Properties predicted by machine learning:

cubic SCoCr₄O₈ (space group #216) was studied in ML-r²SCAN+U (remark: without LO-TO splitting), where its top optical phonon equals 745 cm⁻¹.
triclinic Sc(CoH₃)Br₃ (space group #2) was studied in ML-r²SCAN+rVV10 (remark: without LO-TO splitting), where its top optical phonon equals 2199 cm⁻¹.
trigonal Ag₂Bi₂O₂SeS (space group #164) was studied in ML-r²SCANh (remark: without LO-TO splitting), where its top optical phonon equals 433 cm⁻¹.
triclinic MnNb₂Tl₂Ge₂P₂S₁₂ (space group #2) was studied in ML-r²SCAN+rVV10 (remark: without LO-TO splitting), where its top optical phonon equals 546 cm⁻¹.
Within ML-r2SCAN, cubic Sr₄Mg₄Zn₃H₂₂ (space group #215) (remark: without LO-TO splitting) is found to have a top optical phonon of 1652 cm⁻¹.
Within ML-r²SCAN+rVV10, VTe4 (space group P4/ncc) (remark: without LO-TO splitting) is found to have a top optical phonon of 233 cm⁻¹.
Within ML-r2SCAN, BN2O2F7 (space group R3m) (remark: without LO-TO splitting) is found to have a top optical phonon of 1952 cm⁻¹.
Within ML-r²SCAN+rVV10, K6TeS4 (space group Cmcm) (remark: without LO-TO splitting) is found to have a top optical phonon of 349 cm⁻¹.
Within ML-r²SCAN+U, monoclinic Mn₃Cr₃O₈ (space group #12) (remark: without LO-TO splitting) is found to have a top optical phonon of 656 cm⁻¹.
orthorhombic HgGe₂O₅ (space group #63) was studied in ML-HSE06 (remark: without LO-TO splitting), where its top optical phonon equals 865 cm⁻¹.
Within ML-r²SCAN+U, orthorhombic Sn₂VO₆ (space group #58) (remark: without LO-TO splitting) is found to have a top optical phonon of 776 cm⁻¹.
Within ML-r2SCAN, tetragonal Sr₈SbP₃F₄ (space group #129) (remark: without LO-TO splitting) is found to have a top optical phonon of 310 cm⁻¹.
Within ML-r2SCAN, hexagonal Ra₃YIr₂O₉ (space group #194) (remark: without LO-TO splitting) is found to have a top optical phonon of 771 cm⁻¹.
YScSi2O7 (space group C2) was studied in ML-PBEsol+U (remark: without LO-TO splitting), where its top optical phonon equals 1019 cm⁻¹.
C4H12O14P2Mn (space group R3) was studied in ML-r²SCAN+rVV10 (remark: without LO-TO splitting), where its top optical phonon equals 3520 cm⁻¹.
Within ML-r2SCAN, tetragonal Ca₂CO₄ (space group #119) (remark: without LO-TO splitting) is found to have a top optical phonon of 1397 cm⁻¹.
trigonal SrAl₄O₆ (space group #163) was studied in ML-PBE0 (remark: without LO-TO splitting), where its top optical phonon equals 894 cm⁻¹.
monoclinic Sr₆TiMn₂O₁₂ (space group #14) was studied in ML-r²SCANh (remark: without LO-TO splitting), where its top optical phonon equals 771 cm⁻¹.
orthorhombic CsMgCl₃ (space group #63) was studied in ML-r2SCAN (remark: without LO-TO splitting), where its top optical phonon equals 333 cm⁻¹.
orthorhombic SrHgSnS₄ (space group #34) was studied in ML-r²SCAN+rVV10 (remark: without LO-TO splitting), where its top optical phonon equals 385 cm⁻¹.
Within ML-r²SCAN+U+rVV10, cubic KMnCl₃ (space group #221) (remark: without LO-TO splitting) is found to have a top optical phonon of 260 cm⁻¹.
Within ML-r2SCAN, tetragonal HfAg₂Ge₄ (space group #139) (remark: without LO-TO splitting) is found to have a top optical phonon of 228 cm⁻¹.
Within ML-r2SCAN, tetragonal TiMn₃Cr₄Sn₃O₂₂ (space group #102) (remark: without LO-TO splitting) is found to have a top optical phonon of 784 cm⁻¹.
Within ML-r²SCAN+rVV10, NaYTe2 (space group R-3m) (remark: without LO-TO splitting) is found to have a top optical phonon of 185 cm⁻¹.